Output of a DFT surrogate for materials that may not exist (not first-principles results).

When a KNb0.5Ta0.5O3/Ag0.5K0.5SbO3 heterostructure, (001) orientation, at the in-plane lattice constant of SrTiO3 is calculated with an ML model of a dielectric-dependent hybrid with spin–orbit coupling (remark: this method failed a lab check), the ΔE_c (K0.5Ag0.5SbO3 relative to KTa0.5Nb0.5O3) is -1.7 eV.
We ran an ML model of a dielectric-dependent hybrid with spin–orbit coupling on a Ba0.5Ca0.5Hf0.25Ti0.75O3/LaScO3 heterostructure, (001) orientation, at the in-plane lattice constant of Ba0.5Pb0.5Zr0.5Ge0.5O3 (remark: this method failed a lab check) and found that its ΔE_c (LaScO3 relative to Ba0.5Ca0.5Hf0.25Ti0.75O3) is 2.6 eV.
We ran an ML model of a dielectric-dependent hybrid with spin–orbit coupling on a KNbO3/SrHfO3 heterostructure, (001) orientation, at the in-plane lattice constant of SrZr0.25Hf0.75O3 (remark: this method failed a lab check) and found that its ΔE_c (SrHfO3 relative to KNbO3) is 3.0 eV.
When a PbSn0.25Zr0.75O3/KNbO3 heterostructure, (001) orientation, at the in-plane lattice constant of BiScO3 is calculated with an ML model of a dielectric-dependent hybrid with spin–orbit coupling (remark: this method failed a lab check), the ΔE_c (KNbO3 relative to PbZr0.75Sn0.25O3) is -1.2 eV.
When Ca0.5Pb0.5SnO3/KTaO3 on LaInO3(001) is calculated with an ML model of a dielectric-dependent hybrid with spin–orbit coupling (remark: this method failed a lab check), the ΔE_c (KTaO3 relative to Ca0.5Pb0.5SnO3) is -0.1 eV.
When AgSbO3/Ba0.5Ca0.5Hf0.25Ti0.75O3 on GdScO3(001) is calculated with an ML model of a dielectric-dependent hybrid with spin–orbit coupling (remark: this method failed a lab check), the ΔE_c (Ba0.5Ca0.5Hf0.25Ti0.75O3 relative to AgSbO3) is 2.0 eV.
When β-Al0.5Ga1.5O3/β-Al1.25Ga0.75O3 on β-Sc0.75Ga1.25O3(001) is calculated with an ML model of a dielectric-dependent hybrid with spin–orbit coupling (remark: this method failed a lab check), the ΔE_c (β-Al1.25Ga0.75O3 relative to β-Al0.5Ga1.5O3) is 0.8 eV.
When a β-In0.5Al0.5GaO3/β-Ga1.5In0.5O3 heterostructure, (−201) orientation, at the in-plane lattice constant of β-In0.25Ga1.75O3 is calculated with an ML model of a dielectric-dependent hybrid with spin–orbit coupling (remark: this method failed a lab check), the ΔE_c (β-In0.5Ga1.5O3 relative to β-Al0.5In0.5GaO3) is -0.3 eV.
We ran an ML model of a dielectric-dependent hybrid with spin–orbit coupling on PbZr0.25Ti0.75O3/Sr0.5Pb0.5SnO3 on K0.5Na0.5TaO3(001) (remark: this method failed a lab check) and found that its ΔE_c (Sr0.5Pb0.5SnO3 relative to PbZr0.25Ti0.75O3) is 0.5 eV.
When a PbGe0.25Hf0.75O3/SrTi0.5Sn0.5O3 heterostructure, (001) orientation, at the in-plane lattice constant of Ba0.5Ca0.5Hf0.75Ge0.25O3 is calculated with an ML model of a dielectric-dependent hybrid with spin–orbit coupling (remark: this method failed a lab check), the ΔE_c (SrSn0.5Ti0.5O3 relative to PbHf0.75Ge0.25O3) is 0.8 eV.
When β-Al0.5In0.25Ga1.25O3/β-Al0.75Ga1.25O3 on β-Al0.75Ga1.25O3(−201) is calculated with an ML model of a dielectric-dependent hybrid with spin–orbit coupling (remark: this method failed a lab check), the ΔE_c (β-Al0.75Ga1.25O3 relative to β-Al0.5In0.25Ga1.25O3) is 0.4 eV.
When β-Al0.5Ga1.5O3/β-Al0.75In0.25GaO3 on β-Lu0.5In0.25Ga1.25O3(010) is calculated with an ML model of a dielectric-dependent hybrid with spin–orbit coupling (remark: this method failed a lab check), the ΔE_c (β-Al0.75In0.25GaO3 relative to β-Al0.5Ga1.5O3) is 0.1 eV.
When a BiScO3/YGaO3 heterostructure, (001) orientation, at the in-plane lattice constant of BaSnO3 is calculated with an ML model of a dielectric-dependent hybrid with spin–orbit coupling (remark: this method failed a lab check), the ΔE_c (YGaO3 relative to BiScO3) is 1.0 eV.
When a SrSnO3/CaTiO3 heterostructure, (001) orientation, at the in-plane lattice constant of NdScO3 is calculated with an ML model of a dielectric-dependent hybrid with spin–orbit coupling (remark: this method failed a lab check), the ΔE_c (CaTiO3 relative to SrSnO3) is 0.0 eV.
We ran an ML model of a dielectric-dependent hybrid with spin–orbit coupling on PbHf0.75Sn0.25O3/NaNbO3 on LaInO3(001) (remark: this method failed a lab check) and found that its ΔE_c (NaNbO3 relative to PbHf0.75Sn0.25O3) is -1.0 eV.
When a LaGaO3/CaTi0.5Hf0.5O3 heterostructure, (001) orientation, at the in-plane lattice constant of PrScO3 is calculated with an ML model of a dielectric-dependent hybrid with spin–orbit coupling (remark: this method failed a lab check), the ΔE_c (CaHf0.5Ti0.5O3 relative to LaGaO3) is -0.8 eV.